According to ML-r2SCAN+rVV10, WCrSiO₈ (space group C222₁) has a m_h* of 4.0 mₑ.

At the ML-HSE06+SOC level, the In₀.₁₈₇₅Ga₀.₈₁₂₅As₀.₃₇₅Sb₀.₆₂₅/AlAs₀.₀₆₂₅Sb₀.₉₃₇₅ heterojunction, coherently strained to (001)-oriented InP (remark: this method failed a lab check) shows a VBO (In₀.₁₈₇₅Ga₀.₈₁₂₅As₀.₃₇₅Sb₀.₆₂₅ relative to AlAs₀.₀₆₂₅Sb₀.₉₃₇₅) of 0.24 eV.